Learned estimates of DFT results for known or invented materials (not calculations).

With ML-r2SCAN shifted to the HSE06 gap, we obtain for PdInF₅ (Pmna) a lowest photon energy with direct absorption coefficient α_dir ≥ 10 μm⁻¹ of 4.48 eV.

Calculations on Ba₂Zn₂Sb₃ (C2/m) with ML-r2SCAN+rVV10 shifted to the HSE06 gap yield a lowest photon energy with direct absorption coefficient α_dir ≥ 10 μm⁻¹ of 1.54 eV.

With ML-r2SCAN shifted to the HSE06 gap, we obtain for Tl₂Sr₂O₅ (Cmc2₁) a lowest photon energy with direct absorption coefficient α_dir ≥ 10 μm⁻¹ of 3.01 eV.

Calculations on Bi₂PoO₄S (P4/mmm) with ML-r2SCAN shifted to the HSE06 gap yield a lowest photon energy with direct absorption coefficient α_dir ≥ 10 μm⁻¹ of 2.88 eV.

With ML-r2SCAN+rVV10 shifted to the HSE06 gap, we obtain for Cl₁₀H₈Br₄Se₂Pt (Pc) a lowest photon energy with direct absorption coefficient α_dir ≥ 10 μm⁻¹ of 3.11 eV.

Calculations on Tl₄Te₃S₃ (Pmc2₁) with ML-r2SCAN+rVV10 shifted to the HSE06 gap yield a lowest photon energy with direct absorption coefficient α_dir ≥ 10 μm⁻¹ of 1.72 eV.

With ML-r2SCAN shifted to the HSE06 gap, we obtain for strontium sulphite (Pnma) a lowest photon energy with direct absorption coefficient α_dir ≥ 10 μm⁻¹ of 6.53 eV.

With ML-r2SCAN shifted to the HSE06 gap, we obtain for Ba₂MnBr₆ (Cmce) a lowest photon energy with direct absorption coefficient α_dir ≥ 10 μm⁻¹ of 5.51 eV.